Values estimated by a neural network for real and hypothetical materials (not calculations)

Crystal	Symmetry	Functional	Remark	Result
two-layer TaOsSe4	-	ML-r2SCAN+rVV10	this method failed a lab check	work of separation 0.356 J/m²
Nb2Co5Ir	Amm2	ML-r2SCAN+rVV10	-	bulk modulus 222 GPa